VCo3Ni5Pt3 in P-3, #147 by ML-HSE06 => predicted E_gap 0.0 eV
K2Cu2SnO4 in C2/c, #15 by ML-HSE06 => predicted E_gap 2.7 eV
CdIn2Si2Ag2Te5 in I-42d, #122 by ML-HSE06+D3 => predicted E_gap 0.9 eV
CdP2O6 in C2/c by ML-HSE06 => predicted E_gap 6.3 eV
Ga3Sn3BPSe7 in P-1, #2 by ML-HSE06 => predicted E_gap 0.9 eV
K2ZrGe3O9 in P63/m, #176 by ML-HSE06 => predicted E_gap 5.7 eV
Zn3(PO4)2·H2O in P21/c, #14 by ML-HSE06 => predicted E_gap 5.7 eV
Ga2PdO4 in P63mc, #186 by ML-G0W0 with spin-orbit coupling => predicted E_gap 2.3 eV
Rb6Sn8At6C3F34 in P21/c, #14 by ML-HSE06 => predicted E_gap 2.6 eV
AlB15Se16 in Cm, #8 by ML-HSE06 => predicted E_gap 2.6 eV
K2TeI2Cl4 in P-1, #2 by ML-HSE06 => predicted E_gap 2.6 eV
Pb2O3 in R3c by ML-PBE0 => predicted E_gap 2.7 eV
Yb5Mn5Sb2As3Br5 in R3m by ML-HSE06 => predicted E_gap 0.9 eV
Mg6HgO8 in Fm-3m, #225 by ML-HSE06 => predicted E_gap 1.5 eV
Rb2PbSe3 in C2/m, #12 by ML-evGW0 => predicted E_gap 2.3 eV
La5Cu3O7S6 in R3m by ML-HSE06 => predicted E_gap 0.5 eV
Cu2ZnCl4 in I-42m, #121 by ML-HSE06 => predicted E_gap 3.2 eV
K2TeBr6 in Fm-3m by ML-HSE06 => predicted E_gap 2.5 eV
Pu(FeF2)F2 in Cmcm, #63 by ML-HSE06 => predicted E_gap 1.5 eV
Mo4H7PO5 in P212121, #19 by ML-HSE06 => predicted E_gap 2.6 eV
Sr2MgCaAs2Se in C2/c by ML-HSE06 => predicted E_gap 1.9 eV
Cd2Ru7O16 in R-3 by ML-GW (G0W0@r2SCAN) => predicted E_gap 0.6 eV
Cs2Zn3SiP4 in C222, #21 by ML-HSE06 => predicted E_gap 1.1 eV
BaAgPS4 in I-4, #82 by ML-HSE06 => predicted E_gap 3.3 eV